# Neural-network predictions for materials that may not exist (not calculations)

monoclinic copper cadmium gallium sulfide CuCdGaS3 in Cm, #8, Ag at an interstitial site (Ag_{i}), in the growth regime where the defect forms most readily
functional: ML-r2SCAN with HSE06 band edges
remark: further charges may be stable
formation energy with Fermi level in mid gap: 1.5 eV

monoclinic magnesium aluminum nitride Mg3Al2N4 in C2/c, #15, C at an interstitial site (C_{i})
functional: an ML model of the study of a defect (r2SCAN, against HSE06's band edges)
remark: further charges may be stable
defect's formation energy in mid-gap, under the growth that favours it: 4.0 eV

monoclinic gallium oxide in C2/m, #12, S at the O position (SO), in the growth regime where the defect forms most readily
functional: ML-r2SCAN with HSE06 band edges
remark: further charges may be stable
formation energy with Fermi level in mid gap: 1.3 eV

rhombohedral Sr2BrCl3 in R-3m, #166, Br monovacancy (VBr), in the growth regime where the defect forms most readily
functional: ML-r2SCAN+rVV10 with HSE06 band edges
remark: further charges may be stable
formation energy with Fermi level in mid gap: -0.4 eV

GeO2 in Pbcn, Sm on Ge's site, in the growth that favours it most
functional: ML-r2SCAN with HSE06 band edges
remark: further charges may be stable
formation energy with Fermi level in mid gap: 4.8 eV

monoclinic Sr6SeS5 in C2/m, #12, Li at the Sr position (LiSr), in the growth regime where the defect forms most readily
functional: ML-r2SCAN+rVV10 with HSE06 band edges
remark: further charges may be stable
formation energy with Fermi level in mid gap: 0.5 eV

Mg2NbN3 in R3c, Nb on Mg's site, in the growth that favours it most
functional: ML-r2SCAN with HSE06 band edges
remark: further charges may be stable
formation energy with Fermi level in mid gap: -0.8 eV

orthorhombic K2AgSbS4 in Pnn2, #34, P at the S position (PS), in the growth regime where the defect forms most readily
functional: ML-r2SCAN+rVV10 with HSE06 band edges
remark: further charges may be stable
formation energy with Fermi level in mid gap: 2.4 eV

cubic lead telluride in Fm-3m, #225, Co at the Pb position (CoPb), in the growth regime where the defect forms most readily
functional: ML-r2SCAN+rVV10 with HSE06 band edges
remark: further charges may be stable
formation energy with Fermi level in mid gap: 1.1 eV

orthorhombic gallium titanium oxide Ga2TiO5 in Pnma, #62, Zn at the Ga position (ZnGa)
functional: an ML model of the study of a defect (r2SCAN, against HSE06's band edges, with one trapped carrier's self-interaction removed)
remark: further charges may be stable
defect's formation energy in mid-gap, under the growth that favours it: 1.0 eV

monoclinic strontium gallium arsenide SrGa2As2 in P2/m, #10, C at the As position (CAs), in the growth regime where the defect forms most readily
functional: ML-r2SCAN with HSE06 band edges
remark: further charges may be stable
formation energy with Fermi level in mid gap: 1.8 eV

monoclinic sodium yttrium oxide in P21/c, #14, Cl at the O position (ClO), in the growth regime where the defect forms most readily
functional: ML-r2SCAN with HSE06 band edges
remark: further charges may be stable
formation energy with Fermi level in mid gap: 0.4 eV

rhombohedral zinc indium selenide Zn3In2Se6 in R3, #146, Mn at the Zn position (MnZn), in the growth regime where the defect forms most readily
functional: ML-r2SCAN+rVV10 with HSE06 band edges
remark: further charges may be stable
formation energy with Fermi level in mid gap: -0.1 eV

Ta2Pd3Se8 in Pbam, Tm on Pd's site, in the growth that favours it most
functional: ML-r2SCAN with HSE06 band edges
remark: further charges may be stable
formation energy with Fermi level in mid gap: 1.7 eV

orthorhombic gadolinium scandate in Cmmm, #65, H at an interstitial site (H_{i})
functional: an ML model of the study of a defect (r2SCAN, against HSE06's band edges)
remark: further charges may be stable
defect's formation energy in mid-gap, under the growth that favours it: 0.8 eV

LaSbTe3 in R3m, interstitial Te, in the growth that favours it most
functional: ML-r2SCAN+rVV10 with HSE06 band edges
remark: further charges may be stable
formation energy with Fermi level in mid gap: 1.6 eV

cubic barium telluride in Fm-3m, #225, Li at an interstitial site (Li_{i}), in the growth regime where the defect forms most readily
functional: ML-r2SCAN+rVV10 with HSE06 band edges
remark: further charges may be stable
formation energy with Fermi level in mid gap: -0.5 eV

orthorhombic C3H8N4O2S in Amm2, #38, S monovacancy (VS), in the growth regime where the defect forms most readily
functional: ML-r2SCAN with HSE06 band edges
remark: further charges may be stable
formation energy with Fermi level in mid gap: 0.5 eV

rhombohedral Tl3SbS3 in R3m, #160, As at the S position (AsS), in the growth regime where the defect forms most readily
functional: ML-r2SCAN+rVV10 with HSE06 band edges
remark: further charges may be stable
formation energy with Fermi level in mid gap: 0.9 eV

Sb2Se3 in R-3m, Ti on Sb's site
functional: an ML model of the study of a defect (r2SCAN+rVV10, against HSE06's band edges)
remark: further charges may be stable
defect's formation energy in mid-gap, under the growth that favours it: 0.1 eV

cubic strontium sulfide in Fm-3m, #225, Cu at an interstitial site (Cu_{i}), in the growth regime where the defect forms most readily
functional: ML-r2SCAN+rVV10 with HSE06 band edges
remark: further charges may be stable
formation energy with Fermi level in mid gap: 1.6 eV

monoclinic calcium indium fluoride CaInF5 in C2/c, #15, La at the Ca position (LaCa), in the growth regime where the defect forms most readily
functional: ML-r2SCAN with HSE06 band edges
remark: further charges may be stable
formation energy with Fermi level in mid gap: -1.1 eV

CaH2 in Pnma, Ho on Ca's site, in the growth that favours it most
functional: ML-r2SCAN with HSE06 band edges
remark: further charges may be stable
formation energy with Fermi level in mid gap: -0.6 eV

triclinic Hf2SeP2 in P1, #1, P-on-Se antisite defect (PSe), in the growth regime where the defect forms most readily
functional: ML-r2SCAN with HSE06 band edges
remark: further charges may be stable
formation energy with Fermi level in mid gap: 0.6 eV

orthorhombic magnesium zinc oxide MgZn3O4 in Pmn21, #31, Co at the Zn position (CoZn), in the growth regime where the defect forms most readily
functional: ML-r2SCAN with HSE06 band edges
remark: further charges may be stable
formation energy with Fermi level in mid gap: 0.1 eV

monoclinic ferric oxide in C2/m, #12, Ti at the Fe position (TiFe)
functional: an ML model of the study of a defect (r2SCAN, against HSE06's band edges)
remark: further charges may be stable
defect's formation energy in mid-gap, under the growth that favours it: -0.3 eV

Zn2SiO4 in Pnma, interstitial H, in the growth that favours it most
functional: ML-r2SCAN with HSE06 band edges
remark: further charges may be stable
formation energy with Fermi level in mid gap: 0.4 eV

Ga8Nb7SbO32 in Cm, B on O's site, in the growth that favours it most
functional: ML-r2SCAN with HSE06 band edges
remark: further charges may be stable
formation energy with Fermi level in mid gap: 3.7 eV

Ca2Hf7O16 in R-3, interstitial Ca, in the growth that favours it most
functional: ML-r2SCAN with HSE06 band edges
remark: further charges may be stable
formation energy with Fermi level in mid gap: 1.9 eV

orthorhombic niobium pentoxide in Pmmn, #59, Nb self-interstitial (Nb_{i}), in the growth regime where the defect forms most readily
functional: ML-r2SCAN+rVV10 with HSE06 band edges
remark: further charges may be stable
formation energy with Fermi level in mid gap: -2.3 eV

cubic strontium titanium oxide Sr6TiO8 in Fm-3m, #225, Pt at the Ti position (PtTi), in the growth regime where the defect forms most readily
functional: ML-r2SCAN with HSE06 band edges
remark: further charges may be stable
formation energy with Fermi level in mid gap: 0.1 eV

cubic copper vanadium telluride in P-43m, #215, N at the Te position (N_{Te}), in the growth regime where the defect forms most readily
functional: ML-r2SCAN+rVV10 with HSE06 band edges
remark: further charges may be stable
formation energy with Fermi level in mid gap: 2.1 eV